Estimated by a model fitted to DFT

At the estimated r2SCAN+rVV10 level, AlGaN$_{2}$(010) [Pmc2$_{1}$] [wurtzite (10-10)] covered by NiSi(011) [Pnma] (remark: this method failed a lab check: work of separation) shows a work of interfacial separation of 3 J m-2.